Rough figures, taken from calculations and perturbed at random.

When a film of α-Al (110) on triclinic Te3SeO8 (001) (remark: this method failed a lab check: a barrier's change between two metals on one substrate) is treated with approximate r2SCAN+rVV10 with HSE06 band edges, the Schottky barrier height for electrons is 0.92 eV.
[approximate r2SCAN+rVV10 with HSE06 band edges] The Schottky barrier height for electrons for a film of tetragonal Nb4O5 (100) on rhombohedral Ba2BiSbO6 (11-20) (remark: this method failed a lab check: a barrier's change between two metals on one substrate) is about 0.71 eV.
The approximate r2SCAN+rVV10 with HSE06 band edges prediction for the Schottky barrier height for electrons of a film of rhombohedral PdCoO2 (0001) on cubic ZrO2 (111) (remark: this method failed a lab check: a barrier's change between two metals on one substrate) is about 1.87 eV.
Method: approximate r2SCAN+rVV10 with HSE06 band edges; property: Schottky barrier height for electrons; structure: a film of orthorhombic W2C (010) on orthorhombic FeSe2 (010) (remark: this method failed a lab check: a barrier's change between two metals on one substrate); value: 1.25 eV.
We consider Pd(001) on Pb-ended PbTiO3(100) (tetragonal perovskite structure), for which the approximate r2SCAN+rVV10 with HSE06 band edges Schottky barrier height for electrons is about 2.00 eV.
The value we adopt for the approximate r2SCAN with HSE06 band edges Schottky barrier height for electrons of the GaAs (110)/Sr interface (remark: this method failed a lab check: a barrier's change between two contacts on one III–V crystal; this method failed a lab check: a barrier's change between two nitrides or other such compounds on Si or Ge) is about 0.36 eV.
Note on the Tl (0001)/SnO (001) interface: Schottky barrier height for electrons with approximate r2SCAN+rVV10 with HSE06 band edges is about -0.88 eV.
The approximate r2SCAN with hybrid band edges value of the conduction band offset ΔEc (positive if lower in MoS2) for amorphous Si0.8Zr0.2O2 on monolayer MoS2 (remark: a learned potential made the glass; this method failed its lab check) is about 2.91 eV.
Within the approximate r2SCAN+rVV10 with HSE06 band edges approximation, the Schottky barrier height for electrons for the Pd (001)/ZrSiO4 (100) interface takes the value about 2.4 eV.
Turning to the GaN (0001)/Y5Si3 interface (remark: this method failed its lab check), the approximate r2SCAN with HSE06 band edges Schottky barrier height for electrons amounts to about 1.67 eV.
